Estimated by a model fitted to DFT

Within surrogate r2SCAN+rVV10, LaMg(100) on a Si(100) substrate (remark: this method failed a lab check: work of separation) is found to have a work of separation of 3.9 J/m².
Within surrogate r2SCAN+rVV10, LaPd$_{3}$(110) on a CuAu(001) substrate is found to have a work of separation of 3.5 J/m².
Within surrogate r2SCAN+rVV10, P-6m2 WN(0001) on Pca21 HfO2(210) (remark: this method failed a lab check: work of separation) is found to have a work of separation of 2.1 J/m².
Within surrogate r2SCAN+rVV10, TbMg(110) on a bcc W(111) substrate is found to have a work of separation of 3.2 J/m².